{"compound": "La3(GdO3)Te3", "space_group": "P-1", "method": "ML-r2SCAN", "birefringence Δn": 0.28}
{"compound": "Mn3Co2O8", "space_group": "P63mc, #186", "method": "ML-HSE06", "birefringence Δn": 0.49}
{"compound": "BiGa(SeO3)3", "space_group": "P21/m", "method": "ML-HSE06", "birefringence Δn": 0.11}
{"compound": "Zn2SrNa2O4", "space_group": "C2/m, #12", "method": "ML-r²SCAN and HSE06", "birefringence Δn": 0.09}
{"compound": "Zn26SnTe27", "space_group": "Cm", "method": "ML-r2SCAN", "birefringence Δn": 0.03}
{"compound": "Cd4RaBa3O12", "space_group": "Pmm2, #25", "method": "ML-HSE06", "birefringence Δn": 0.06}
{"compound": "Mn2MoO5", "space_group": "Cmcm, #63", "method": "ML-HSE06", "birefringence Δn": 0.19}
{"compound": "Mg3MoO6", "space_group": "R3", "method": "ML-HSE06, of the electrons alone, at long wavelengths", "birefringence Δn": 0.02}
{"compound": "LiZnVO4 (lithium zinc vanadate)", "space_group": "P-1, #2", "method": "ML-HSE06", "birefringence Δn": 0.06}
{"compound": "V6Ra2BaO18", "space_group": "P-1, #2", "method": "ML-r2SCAN", "birefringence Δn": 0.10}
{"compound": "TaCu2AgSe4", "space_group": "Pma2, #28", "method": "ML-r²SCANh, of the electrons alone, at long wavelengths", "birefringence Δn": 0.13}
{"compound": "AgCuF6", "space_group": "P-1, #2", "method": "ML-r²SCAN+U and HSE06", "birefringence Δn": 0.45}
{"compound": "ordered BeTe0.5Se0.5", "space_group": "R3m, #160", "method": "ML-HSE06", "birefringence Δn": 0.01}
{"compound": "ordered Mg0.5Cd0.5Se", "space_group": "P3m1, #156", "method": "ML-r²SCAN and r²SCAN+rVV10", "birefringence Δn": 0.03}
{"compound": "Mg2BaK3Sb2P15", "space_group": "R-3m, #166", "method": "ML-HSE06", "birefringence Δn": 0.24}
{"compound": "HfSn2Pb3O9", "space_group": "C2, #5", "method": "ML-r²SCAN+U and HSE06", "birefringence Δn": 0.02}
{"compound": "ordered Ca0.5Sr0.5TiO3", "space_group": "P63mc, #186", "method": "ML-r²SCANh, of the electrons alone, at long wavelengths", "birefringence Δn": 0.07}
{"compound": "Ra3Sn2O7", "space_group": "Cmmm", "method": "ML-HSE06", "birefringence Δn": 0.03}
{"compound": "Ni4SrO8", "space_group": "R-3m, #166", "method": "ML-HSE06", "birefringence Δn": 1.01}
{"compound": "InMgCuTe3", "space_group": "Cm, #8", "method": "ML-HSE06", "birefringence Δn": 0.07}
{"compound": "Rb3ClO5", "space_group": "P4/nmm, #129", "method": "ML-r²SCANh, of the electrons alone, at long wavelengths", "birefringence Δn": 0.01}
{"compound": "CdZn14CaSi7Se30", "space_group": "P-1, #2", "method": "ML-r²SCANh, of the electrons alone, at long wavelengths", "birefringence Δn": 0.04}
{"compound": "TiSnO3", "space_group": "I4/m, #87", "method": "ML-HSE06", "birefringence Δn": 0.07}
{"compound": "BaFe2Sb2O7F2", "space_group": "Pmmn, #59", "method": "ML-HSE06", "birefringence Δn": 0.07}
{"compound": "Ni3MgBaO8", "space_group": "R-3m, #166", "method": "ML-HSE06, on the structure from r²SCAN+U, of the electrons alone, at long wavelengths", "birefringence Δn": 0.88}
{"compound": "VBaS4", "space_group": "Fm-3m, #225", "method": "ML-HSE06", "birefringence Δn": 0.08}
{"compound": "ordered In0.5Ga1.5O3", "space_group": "P-1, #2", "method": "ML-r2SCAN", "birefringence Δn": 0.05}
{"compound": "C14H24Cl12CaO8Nb6", "space_group": "Fm-3m, #225", "method": "ML-r²SCAN+rVV10 and HSE06", "birefringence Δn": 0.01}
{"compound": "HgIn2Te4", "space_group": "I-4", "method": "ML-r²SCAN, of the electrons alone, at long wavelengths", "birefringence Δn": 0.03}
{"compound": "Ni4ZrTa2Sb4", "space_group": "I-42m, #121", "method": "ML-HSE06", "birefringence Δn": 0.02}
{"compound": "CaSiV2O8", "space_group": "C2/m, #12", "method": "ML-HSE06", "birefringence Δn": 0.11}
{"compound": "MgAgP2O7", "space_group": "C2, #5", "method": "ML-r²SCAN and HSE06", "birefringence Δn": 0.36}